Q: What does ML-r2SCAN+U give for cubic Tl2Si2O7 (Fd-3m)?
A: The compression modulus is 217 GPa.

Task: estimate the ML-r2SCAN+rVV10 with HSE06 band edges result for Y_{Sn} in chalcopyrite MgSnSb2 (remark: further charges may be stable).
Answer: (1+/0) defect level above the top of the valence band 0.01 eV

Task: estimate the ML-r2SCAN result for monoclinic MgAl3GeP5 (P21).
Answer: static dielectric constant ε0 10.0

Q: What does ML-r2SCAN give for V_{Ba} (q = 0) in orthorhombic Sm2BaTe (Cmcm) (in the barium-rich limit)?
A: The ΔEf is 1.72 eV.

Q: What does ML-r2SCAN give for Pt2Ga3 on GaN(0001)?
A: The interfacial energy is 1.44 J/m².

Q: What does ML-r2SCAN+rVV10 give for orthorhombic Sr2SnSe4 (Pnma) (remark: without LO-TO splitting)?
A: The top zone-centre optical mode is 250 cm^-1.

Task: estimate the ML-r2SCAN+rVV10 result for a-(SiO2)0.83(B2O3)0.117(P2O5)0.053 (remark: a learned potential made the glass).
Answer: formation energy per atom -2.82 eV atom⁻¹

Task: estimate the ML-r2SCAN result for the rhombohedral CaYMg17 (11-20) surface (R3m).
Answer: surface energy per unit area 0.81 J/m²

Task: estimate the ML-r2SCAN+rVV10 with HSE06 band edges result for the Cu(111)/single-layer MoSe2 contact (remark: this method failed a lab check).
Answer: ΦBn 0.60 eV

Task: estimate the ML model of a dielectric-dependent hybrid with spin–orbit coupling result for the β-AlGaO3/β-Al1.5In0.25Ga0.25O3 heterojunction, strained to β-Al1.25In0.25Ga0.5O3 (−201) (remark: this method failed a lab check).
Answer: conduction band lineup (β-Al1.5In0.25Ga0.25O3 measured from β-AlGaO3) 0.17 eV

Task: estimate the ML-r2SCAN result for ZrMo2 on 4H-SiC(0001).
Answer: interfacial energy 0.44 J/m²

Task: estimate the ML-r2SCAN+rVV10 with HSE06 band edges result for a film of Bi2Al4O9(001) (Pbam) on LaAlO3(0001) (R-3c).
Answer: valence band lineup (Bi2Al4O9 measured from LaAlO3) 0.67 eV